# ML estimates for real and hypothetical materials (not simulated directly)

Cu3PSe2S2 in No. 31, Nb(Cu) by an ML model of the study of a defect (r²SCAN, against HSE06's band edges) (remark: further charges may be stable) => defect formation energy at mid-gap under the most favorable growth conditions 3.75 eV